Machine-learning estimates, not calculations

monoclinic HfO2 (space group P21/c), Cu_Hf-N_i pair | estimated HSE06 | fixed-charge binding energy (q = -6) -1.06 eV